Estimated by a model fitted to DFT

alpha-alumina, Co_i–Fe_Al | surrogate HSE06 | E_bind ((Fe_Al-Co_i)⁺ from Fe_Al⁰ + Co_i⁺, positive = bound) 0.87 eV
HZO (Pc), S_O–Ga_Hf, ordered alloy | ML-predicted HSE06 (remark: shallow levels aren't counted) | E_c − ε(+/-) 3.24 eV
monoclinic HfO2 (P21/c), As on Hf's site next to Ti on Hf's site | surrogate HSE06 | E_bind (E_F at the CBM, positive = bound) -0.67 eV
4H-silicon carbide (P63mc), K_i–Cl_C | ML-HSE06 | E_bind (E_F at the CBM, positive = bound) 1.16 eV
tetragonal zirconia (P42/nmc), diffusion of interstitial palladium, charge state +2 | ML-r²SCAN | migration barrier 2.19 eV
bixbyite indium oxide, Fe_i–Ga_O | ML-predicted HSE06 | E_bind (E_F at midgap, positive = bound) -1.03 eV